Surrogate-model predictions

{"formula": "α-gallium nitride", "case": "K-Cl pair (K_i–Cl_N)", "xc": "estimated HSE06", "binding energy Eb (neutral defects, energy released on pairing) [eV]": 0.13}
{"formula": "alpha-quartz germanium dioxide", "sg": "P3121, No. 152", "case": "Ni-F pair (Ni_i–F_O)", "xc": "estimated HSE06", "binding energy Eb (F_O^{-} + Ni_i^{0} -> (F_O-Ni_i)^{-}, energy released on pairing) [eV]": 0.64}
{"formula": "tetragonal SrTiO3", "sg": "I4/mcm", "case": "Mg on Sr's site next to interstitial Mn", "xc": "ML-estimated HSE06", "binding energy Eb (Mg_Sr^{0} + Mn_i^{+} -> (Mg_Sr-Mn_i)^{+}, energy released on pairing) [eV]": 0.46}
{"formula": "monoclinic hafnium oxide", "case": "Br-Be pair (Br_O–Be_Hf)", "xc": "ML-HSE06", "binding energy Eb (neutral defects, energy released on pairing) [eV]": 6.26}
{"formula": "alpha-quartz SiO2", "sg": "P3221", "case": "As on Si's site next to Ca on Si's site", "xc": "ML-estimated HSE06", "binding energy Eb (As_Si^{+} + Ca_Si^{+} -> (As_Si-Ca_Si)^{2+}, energy released on pairing) [eV]": 0.39}
{"formula": "silicon-I", "case": "Si-Cu pair (Si_i–Cu_i)", "xc": "surrogate HSE06", "binding energy Eb (Cu_i^{0} + Si_i^{0} -> (Cu_i-Si_i)^{0}, energy released on pairing) [eV]": 1.43}
{"formula": "4H-silicon carbide", "case": "O-Ge pair (O_i–Ge_C)", "xc": "estimated HSE06", "binding energy Eb (neutral defects, energy released on pairing) [eV]": 0.02}
{"formula": "ZB gallium arsenide", "case": "Li-Ca pair (Li_i–Ca_Ga)", "xc": "ML-predicted HSE06", "binding energy Eb (Ca_Ga^{-} + Li_i^{+} -> (Ca_Ga-Li_i)^{0}, energy released on pairing) [eV]": 0.43}
{"formula": "wurtzite aluminum nitride", "sg": "P63mc, No. 186", "case": "Li-As pair (Li_Al–As_Al)", "xc": "ML-estimated HSE06", "binding energy Eb (As_Al^{2+} + Li_Al^{2-} -> (As_Al-Li_Al)^{0}, energy released on pairing) [eV]": 2.36}
{"formula": "zinc-blende SiGe", "sg": "F-43m", "case": "Be on Ge's site next to Sc on Ge's site, an ordered alloy", "xc": "ML-predicted HSE06", "binding energy Eb (Be_Ge^{2-} + Sc_Ge^{-} + h⁺ -> (Be_Ge-Sc_Ge)^{2-}, energy released on pairing) [eV]": -0.04}
{"formula": "monoclinic zirconia", "sg": "P21/c, No. 14", "case": "Fe-B pair (Fe_i–B_Zr)", "xc": "ML-HSE06", "binding energy Eb (B_Zr^{2-} + Fe_i^{-} -> (B_Zr-Fe_i)^{3-}, energy released on pairing) [eV]": 1.49}
{"formula": "germanium-I", "case": "Cr-Al pair (Cr_i–Al_Ge)", "xc": "ML-HSE06", "binding energy Eb (Al_Ge^{-} + Cr_i^{+} -> (Al_Ge-Cr_i)^{0}, energy released on pairing) [eV]": 0.58}
{"formula": "rock-salt magnesium oxide", "case": "Ge-F pair (Ge_Mg–F_O)", "xc": "surrogate HSE06", "binding energy Eb (F_O^{+} + Ge_Mg^{0} -> (F_O-Ge_Mg)^{+}, energy released on pairing) [eV]": 0.5}
{"formula": "alpha-alumina", "case": "Zn-Sb pair (Zn_Al–Sb_Al)", "xc": "ML-HSE06", "binding energy Eb (Sb_Al^{0} + Zn_Al^{-} -> (Sb_Al-Zn_Al)^{-}, energy released on pairing) [eV]": 0.16}
{"formula": "HZO (HfZrO4)", "sg": "Pc, No. 7", "case": "Ge-Cu pair (Ge_Hf–Cu_Hf), an ordered alloy", "xc": "ML-estimated HSE06", "binding energy Eb (neutral defects, energy released on pairing) [eV]": 0.62}
{"formula": "bixbyite indium oxide", "sg": "Ia-3, No. 206", "case": "Ni-C pair (Ni_i–C_O)", "xc": "ML-estimated HSE06", "binding energy Eb (EF at midgap, energy released on pairing) [eV]": -1.9}